At the ML-r²SCAN+U level, V2TiO7 (P1) shows an elastic shear modulus of 52 GPa.
According to ML-r²SCAN+rVV10, monolayer GaSe in contact with Rh(110) has an unrelaxed work of separation W_sep of 1.3 J m-2.
According to ML-r²SCAN+rVV10, amorphous Ni67Mo7Si14H12 (2.224 g/cc) (remark: a learned potential made the glass) has a Young modulus of 146 GPa.
At the ML-HSE level, the point defect Al_Mg in ordered Mg0.5Hg0.5Se (P-4m2) (remark: further charges may be stable) shows a (0/+) charge transition level above the VBM of 1.5 eV.
According to ML-r²SCAN, the Co_Ni–Ni_Co double antisite in CoNi7 (Im-3m) (charge: 0) has an energy required to interchange two atoms on nearby lattice sites of -0.1 eV.
According to ML-HSE06 + spin-orbit coupling, the In0.0625Al0.125Ga0.8125As0.75P0.25/GaAs1−xPx (x = 0.3125) heterojunction on a (001) GaAs substrate (remark: this method failed a lab check) has a valence band offset ΔE_v (positive if lower in GaAs0.6875P0.3125) of -0.1 eV.
At the ML-r²SCAN+rVV10 level, Sn2Ba5As6 (Pbam) shows an elastic shear modulus of 22 GPa.
At the ML-r²SCAN+rVV10 with HSE06 band edges level, the point defect V_Se in AgP2Se (Pbca) (growth conditions giving the lowest defect formation energy) (remark: further charges may be stable) shows a formation energy (E_F = E_g/2) of 1.1 eV.
At the ML-r²SCAN+U level, GdCrO4 (I4122) shows an electron effective mass of 4 m0.
At the ML-r²SCAN level, Ti5Te4 in contact with CdTe(001) shows an interfacial energy of 0.2 J m-2.
According to ML-r²SCAN+rVV10 with HSE06 band edges, an YMg(100) contact on MgTe(11-20) (remark: this method failed a lab check) has a φ_Bn of 0.8 eV.
At the ML-HSE level, the (100) surface plane of Ga32O47Se (C2) (from the bulk band edges) shows an ionization potential of 7.5 eV.